Machine-learning estimates, not calculations

estimated HSE06 run on ceria (CeO2) (Fm-3m), interstitial Ce next to interstitial Fe finished: complex binding energy for (Ce(i)-Fe(i))^{••••••} from Ce(i)^{•••} + Fe(i)^{•••} (energy released on pairing) = -0.99 eV
ML-HSE06 run on monoclinic HfZrO4 (Pc), Zn–Cu complex (Zn(Zr)–Cu(Hf)), an ordered alloy (remark: shallow levels aren't counted) finished: (1−/2−) level relative to the valence band maximum = 1.35 eV
ML-estimated HSE06 run on zircon-type HfSiO4, Sb–P complex (Sb(Hf)–P(Si)) (remark: shallow levels aren't counted) finished: (2+/0) level relative to the valence band maximum = 3.82 eV
surrogate HSE06 run on zircon-type ZrSiO4, Zn–Ca complex (Zn(Si)–Ca(Zr)) (remark: shallow levels aren't counted) finished: (0/1−) level's depth below the conduction band minimum = 5.39 eV
estimated HSE06 run on monoclinic InGaZnO4 (P2/m), Fe–Al complex (Fe(Ga)–Al(Zn)), an ordered alloy finished: complex binding energy for neutral pair from neutral constituents (energy released on pairing) = 0.7 eV
ML-predicted HSE06 run on baddeleyite-type HfO2, I–Ba complex (I(O)–Ba(Hf)) finished: complex binding energy for (Ba(Hf)-I(O))′ from Ba(Hf)′′ + I(O)^{•} (energy released on pairing) = 1.36 eV
ML-HSE06 run on Ge, F–B complex (F(i)–B(Ge)) finished: complex binding energy for (B(Ge)-F(i))^{×} from B(Ge)′ + F(i)^{•} (energy released on pairing) = 0.72 eV
surrogate HSE06 run on GaAs, Se–Re complex (Se(As)–Re(Ga)) (remark: shallow levels aren't counted) finished: (1+/0) level relative to the valence band maximum = 0.89 eV
ML-estimated r²SCAN run on InGaAs2 (P-4m2), Pt migration by the interstitial mechanism, ordered zinc-blende, charge 0 finished: migration barrier = 0.49 eV
ML-estimated HSE06 run on zinc-blende SiGe, F–Lu complex (F(i)–Lu(Ge)), an ordered alloy finished: complex binding energy for neutral pair from neutral constituents (energy released on pairing) = 1.57 eV
ML-estimated HSE06 run on β-Ga2O3 (C2/m), In on Ga's site next to interstitial Fe finished: complex binding energy for neutral pair from neutral constituents (energy released on pairing) = 0.07 eV
estimated HSE06 run on Si, Ni–N complex (Ni(i)–N(i)) finished: complex binding energy for (N(i)-Ni(i))^{×} from N(i)^{×} + Ni(i)^{×} (energy released on pairing) = 0.76 eV